Approximate values: calculated results with some random noise added.

The short answer is that the approximate r²SCAN+rVV10 with HSE06 band edges ΔEv (Mo0.25W0.75Te2 relative to TiNBr) for a vertical TiNBr/Mo0.25W0.75Te2 heterostructure of monolayers (remark: unreliable, as it has next to no gap; this method failed a lab check: barrier for holes) is 1.23 eV.
For a vertical Mg(OH)2/MoSi2N4 heterostructure of monolayers (remark: this method failed a lab check: barrier for holes), the ΔEv (MoSi2N4 relative to Mg(OH)2) at the approximate r²SCAN+rVV10 with HSE06 band edges level of theory is about -0.5 eV.
Within approximate r²SCAN+rVV10 with HSE06 band edges, the ΔEv (ZrSSe relative to MoTeSe) for MoTeSe on ZrSSe (remark: this method failed a lab check: barrier for holes) comes to -0.49 eV.
For reference, the approximate r²SCAN+rVV10 with HSE06 band edges ΔEv (WSe2 relative to MoTeS) for a vertical MoTeS/WSe2 heterostructure of monolayers (remark: this method failed a lab check: barrier for holes) is about 0.94 eV.
Entry for a vertical LaOBr/BiTeI heterostructure of monolayers (remark: this method failed a lab check: barrier for holes): approximate r²SCAN+rVV10 with HSE06 band edges ΔEv (BiTeI relative to LaOBr) = 1.6 eV.
We consider a vertical InOBr/ZrSeS heterostructure of monolayers (remark: this method failed a lab check: barrier for holes), for which the approximate r²SCAN+rVV10 with HSE06 band edges ΔEv (ZrSeS relative to InOBr) is 1.7 eV.
Within the approximate r²SCAN+rVV10 with HSE06 band edges approximation, the ΔEv (WTeS relative to ZrSSe) for a vertical ZrSSe/WTeS heterostructure of monolayers (remark: this method failed a lab check: barrier for holes) takes the value about -0.1 eV.
System: ZrNI on Mo0.75W0.25S2 (remark: this method failed a lab check: barrier for holes); functional: approximate r²SCAN+rVV10 with HSE06 band edges; ΔEv (Mo0.75W0.25S2 relative to ZrNI): -0.86 eV.
For a vertical PtSSe/MoSe2 heterostructure of monolayers (remark: this method failed a lab check: barrier for holes), the ΔEv (MoSe2 relative to PtSSe) expected from approximate r²SCAN+rVV10 with HSE06 band edges is about 0.15 eV.
In the case of a vertical Mo0.25W0.75S2/HfSeS heterostructure of monolayers (remark: this method failed a lab check: barrier for holes), the ΔEv (HfSeS relative to Mo0.25W0.75S2) from approximate r²SCAN+rVV10 with HSE06 band edges is about -0.30 eV.
Going by approximate r²SCAN+rVV10 with HSE06 band edges, the ΔEv (GaTe relative to SnS) for a vertical SnS/GaTe heterostructure of monolayers (remark: this method failed a lab check: barrier for holes) should be about -0.7 eV.
Approximate r²SCAN+rVV10 with HSE06 band edges predicts the ΔEv (ZnPS3 relative to TiNBr) for TiNBr on ZnPS3 (remark: this method failed a lab check: barrier for holes) to be about 0.7 eV.
The approximate r²SCAN+rVV10 with HSE06 band edges result for the ΔEv (InSe relative to Cu2WS4) of a vertical Cu2WS4/InSe heterostructure of monolayers (remark: this method failed a lab check: barrier for holes) is about -0.1 eV.
